Approximate values from a learned model for known or invented materials

With ML-r²SCAN+rVV10, we obtain for hexagonal ordered BaTe0.5Se0.5 in P63/mmc (at 300 K) a lattice thermal conductivity in 100 nm grains of 2.80 W/(m K). Calculations on trigonal RbInHfCl6 in P-31c with ML-r²SCAN+rVV10 yield a cohesive energy of 3.99 eV/atom.